formula & functional & remark & eWF [eV] \\
\hline
film of Pd$_3$Ti on Al$_2$O$_3$, with 2 interfacial O atoms per nm² & ML-DFT (r2SCAN) & a learned potential made the glass; this method failed a lab check & 4.74 \\